Estimated by a model fitted to DFT

| compound | theory | remark | work of separation W_sep [J/m²] |
|---|---|---|---|
| SrNbO3(100) [Pnma] on HoRh(110) [Pm-3m] | ML-estimated r2SCAN+rVV10 | - | 2.47 |
| Sb(0001)/α-cristobalite-type SiO2(001) interface | ML-estimated r2SCAN+rVV10 | this method failed a lab check: a work of adhesion's change between two substrates | 0.81 |